Estimates, from a fitted model

Columns: ML-estimated formation enthalpy [eV per atom]; ML-estimated total thermal conductivity [W/(m K)]; ML-estimated highest Γ-point phonon frequency [cm⁻¹]
SnAl₆ is 0.00 91 310
NiBr is -0.46 10.9 260
Ag₁.₉₉Te₀.₈S₀.₂ is -0.11 0.230 230
Er7Pt3 is -0.92 2.04 170
PbGa₄O₇ is -2.03 3.60 830
V₄C₃ (I4/mmm) is -0.60 27.2 760
Ba2SnSe3Cl2 is -1.81 0.79 270
Mn3N1.872S0.078 (I4/mmm) is -0.43 13.7 650